Estimated by a model fitted to DFT

Calculations on the P–Se complex (PZr–SeO) in monoclinic O2Zr (#14) with ML-HSE yield a binding energy for (P_Zr–Se_O)^{+5} from P_Zr^{+1} + Se_O^{+4} (energy released on pairing) of 1.13 eV.
Calculations on F on O's site next to N on O's site in Cu2O (Pn-3m) with ML-HSE (remark: shallow levels aren't counted) yield a (0/-2) level relative to the valence band maximum of 1.42 eV.
With ML-estimated r²SCAN, we obtain for W migration by the vacancy mechanism in TiSi2 (Fddd) (C54, on Si's site, paired with a vacancy of Si) a migration barrier of 2.15 eV.
With ML-HSE, we obtain for the C–Li complex (C_Si–Li_i) in 3C-CSi a binding energy for neutral pair from neutral constituents (energy released on pairing) of 0.37 eV.
Calculations on the W–vacancy complex (WSn–VSn) in rutile O2Sn with ML-estimated HSE yield a binding energy for (W_Sn–V_Sn)^{+2} from W_Sn^{+2} + V_Sn^{0} (energy released on pairing) of 1.33 eV.
Calculations on Ag on C's site next to Si on C's site in C (Fd-3m) with ML-predicted HSE yield a binding energy for neutral pair from neutral constituents (energy released on pairing) of 1.19 eV.
Calculations on the Hf–Ni complex (Hf_Al–Ni_i) in theta-Al2O3 (#12) with ML-predicted HSE yield a binding energy for (Hf_Al–Ni_i)^{-1} from Hf_Al^{-1} + Ni_i^{0} (energy released on pairing) of 0.95 eV.
Calculations on the Fe–Mo complex (FeHf–MoHf) in monoclinic HfO2 (#14) with ML-estimated HSE yield a binding energy for (Fe_Hf–Mo_Hf)^{0} from Fe_Hf^{-1} + Mo_Hf^{+1} (energy released on pairing) of 0.41 eV.